{"compound": "La2Fe3Os7", "space_group": "P6/mmm", "method": "ML-r2SCAN meta-GGA", "enthalpy of formation [eV per atom]": 0.00}